These notes report only estimates from a machine-learned model of what the named methods would give, not calculations or measurements. Some random noise has been added.

The ML-predicted HSE06 functional places the association energy (energy released on pairing, with all species neutral) for the 1NN complex of an extra Co atom between lattice sites with interstitial H in SiGe (F-43m) at 1.7 eV.
System: Ta substituting for Si and one Na atom in an interstitial position on neighbouring sites in SiGe (remark: all defects neutral); functional: ML-predicted HSE06; binding energy: about 0.60 eV.
The ML-predicted HSE06 functional places the binding energy (neutral pair relative to its separate neutral parts, positive if bound) for the Si vacancy in Si (Fd-3m) after capturing a single Pd interstitial at 3.3 eV.
The ML-predicted HSE06 association energy (energy released on pairing, with all species neutral) for one Ru atom in an interstitial position paired with a single Nb interstitial at nearest-neighbour distance in SiGe, ordered as zinc blende (the real alloy is random) is 1.2 eV.
The ML-predicted HSE06 prediction for the binding energy (energy released when two neutral defects form a neutral pair) of Ag substituting for Si and Al at an interstitial site in adjacent positions in the SiGe lattice is 2.5 eV.
